Approximate values: calculated results with some random noise added.

The binding energy (positive if they attract) (between neutral defects) that approximate DFT-HSE06 assigns to Ga on Hf's site next to W on Hf's site in HfZrO4 (Pc, an ordered alloy) (remark: a level of Ga_Hf–W_Hf may be missing) is 3.2 eV.
Approximate DFT-HSE06 predicts the binding energy (positive if they attract) (between neutral defects) for a nearest-neighbor F_N–F_i pair in hexagonal gallium(III) nitride (remark: F_i can rearrange into a lower defect) to be about 4.63 eV.
The binding energy (positive if they attract) (between neutral defects) that approximate DFT-HSE06 assigns to a nearest-neighbor Mg_In–Mg_In pair in zinc blende indium(III) phosphide (remark: the host may rearrange around Mg_In–Mg_In(0)) is -0.4 eV.
Here the binding energy (positive if they attract) (between neutral defects) for a nearest-neighbor Sc_Mg–H_i pair in rock salt magnesia is given by approximate DFT-HSE06 as about 3.73 eV.
The entry for a nearest-neighbor Sc_Si–H_i pair in 4H-carborundum records the approximate DFT-HSE06 binding energy (positive if they attract) (between neutral defects) as 3.36 eV.
According to approximate DFT-HSE06, the binding energy (positive if they attract) (between neutral defects) for a nearest-neighbor La_Zr–Ti_Zr pair in monoclinic zirconium oxide (P2_1/c, #14) equals about 0.8 eV.
In the case of Ga on Si's site next to P on C's site in 4H-SiC (P63mc), the binding energy (positive if they attract) (between neutral defects) from approximate DFT-HSE06 is about 3.24 eV.
